Output of a DFT surrogate for materials that may not exist (not calculations)

When trigonal C8Hf3Nb6(10-10) surface (space group #162) is calculated with ML-DFT-r2SCAN, the WF is 3.5 eV.
We ran ML-DFT-r2SCAN on orthorhombic Cd3Dy(001) surface (space group #63) and found that its WF is 3.9 eV.
When trigonal Ga5La15Tl12(0001) surface (space group #157) is calculated with ML-DFT-r2SCAN, the WF is 3.0 eV.
When hexagonal Sn3Th2Y3(11-22) surface (space group #193) is calculated with ML-DFT-r2SCAN, the WF is 3.4 eV.